Surrogate-model predictions for known or invented materials (not simulated directly)

ML-r²SCAN+rVV10 run on TaRu (101) on a Si (110) substrate, lattice match 2 (remark: this method failed a lab check) finished: work of separation W_sep = 3.67 J/m²
ML-r²SCAN+rVV10 run on SrZrN2 (10-14) on a Cu2O (110) substrate (remark: this method failed a lab check) finished: work of separation W_sep = 1.96 J/m²
ML-r²SCAN+rVV10 run on Li (110) on an InF3 (0001) substrate (remark: this method failed a lab check) finished: work of separation W_sep = 3.60 J/m²
ML-r²SCAN+rVV10 run on Nb (100) on an InAs (100) substrate (remark: this method failed a lab check) finished: work of separation W_sep = 3.34 J/m²
ML-r²SCAN+rVV10 run on hexagonal MoS2 (0001) on a Fe (100) substrate (remark: this method failed a lab check) finished: work of separation W_sep = 1.38 J/m²
ML-r²SCAN+rVV10 run on Si3Ge (112) [diamond structure (110)] on a CaPdF6 (01-12) substrate (remark: this method failed a lab check) finished: work of separation W_sep = 3.88 J/m²
ML-r²SCAN+rVV10 run on Zr5Si3 (0001) on a SrTiO3 (100) substrate (remark: this method failed a lab check) finished: work of separation W_sep = 2.68 J/m²
ML-r²SCAN+rVV10 run on P21/c NdPO4(010) on F-43m ScNiSb(110) (remark: this method failed a lab check) finished: work of separation W_sep = 1.00 J/m²
ML-r²SCAN+rVV10 run on NdPt2 (111) on a Sc2O3 (110) substrate (remark: this method failed a lab check) finished: work of separation W_sep = 1.88 J/m²
ML-r²SCAN+rVV10 run on Bi2O2Se (103) on a Rb2PtCl6 (111) substrate (remark: this method failed a lab check) finished: work of separation W_sep = 0.32 J/m²
ML-r²SCAN+rVV10 run on SrF2 (110) on a TiO2 (101) (P42/mnm) substrate (remark: this method failed a lab check) finished: work of separation W_sep = 0.77 J/m²
ML-r²SCAN+rVV10 run on Bi2In4S9 (100) on a ZnTe (100) substrate (remark: this method failed a lab check) finished: work of separation W_sep = 0.32 J/m²
ML-r²SCAN+rVV10 run on Pt (100) on an YScO3 (001) substrate, lattice match 2 (remark: this method failed a lab check) finished: work of separation W_sep = 2.03 J/m²
ML-r²SCAN+rVV10 run on MgBr2 (0001) on an InP (110) substrate (remark: this method failed a lab check) finished: work of separation W_sep = 0.19 J/m²
ML-r²SCAN+rVV10 run on CdTe (110) on a Ba3V2O8 (01-12) substrate (remark: this method failed a lab check) finished: work of separation W_sep = 0.48 J/m²
ML-r²SCAN+rVV10 run on NaBr (100) on a SrCaSi (001) substrate (remark: this method failed a lab check) finished: work of separation W_sep = 0.44 J/m²
ML-r²SCAN+rVV10 run on Bi2In4S9 (001) on a SrGeTeO6 (0001) substrate (remark: this method failed a lab check) finished: work of separation W_sep = 0.63 J/m²
ML-r²SCAN+rVV10 run on LaGa2 (0001) on a MgO (100) substrate (remark: this method failed a lab check) finished: work of separation W_sep = 0.72 J/m²
ML-r²SCAN+rVV10 run on Cr2AlC (10-10) on a rhombohedral LaAlO3 (10-14) substrate (remark: this method failed a lab check) finished: work of separation W_sep = 1.15 J/m²
ML-r²SCAN+rVV10 run on bcc W (110) on a Ta2B (001) substrate (remark: this method failed a lab check) finished: work of separation W_sep = 6.36 J/m²
ML-r²SCAN+rVV10 run on La2SiO5 (010) on a Ge (110) substrate, lattice match 2 (remark: this method failed a lab check) finished: work of separation W_sep = 0.89 J/m²
ML-r²SCAN+rVV10 run on YSb (100) on a Bi2Se3 (0001) substrate (remark: this method failed a lab check) finished: work of separation W_sep = 0.46 J/m²
ML-r²SCAN+rVV10 run on TaMoN (001) on a CaS (100) substrate (remark: this method failed a lab check) finished: work of separation W_sep = 0.72 J/m²
ML-r²SCAN+rVV10 run on P63/mmc Hf2S(0001) on R-3m NaHoS2(0001), fit 2 (remark: this method failed a lab check) finished: work of separation W_sep = 0.53 J/m²
ML-r²SCAN+rVV10 run on YIr2 (110) on a CaF2 (110) substrate, lattice match 2 (remark: this method failed a lab check) finished: work of separation W_sep = 1.18 J/m²
ML-r²SCAN+rVV10 run on NbIr (101) on a WSe2 (0001) substrate (remark: this method failed a lab check) finished: work of separation W_sep = 1.15 J/m²
ML-r²SCAN+rVV10 run on Fm-3m Cu(110) on P-3m1 PdTe2(0001) (remark: this method failed a lab check) finished: work of separation W_sep = 1.86 J/m²
ML-r²SCAN+rVV10 run on Ag2O (110) on a NaRhO2 (10-14) substrate (remark: this method failed a lab check) finished: work of separation W_sep = 1.43 J/m²
ML-r²SCAN+rVV10 run on BaAg2 (011) on a Cu (100) substrate (remark: this method failed a lab check) finished: work of separation W_sep = 1.71 J/m²
ML-r²SCAN+rVV10 run on PtIn2 (111) on a BeSe (100) substrate (remark: this method failed a lab check) finished: work of separation W_sep = 0.79 J/m²
ML-r²SCAN+rVV10 run on Pnma ZrPtGe(001) on P-4m2 HgCdTe2(100) [zincblende (110)] (remark: this method failed a lab check) finished: work of separation W_sep = 1.55 J/m²
ML-r²SCAN+rVV10 run on Pnma HfSi(001) on R-3m RbLuO2(0001) (remark: this method failed a lab check) finished: work of separation W_sep = 0.37 J/m²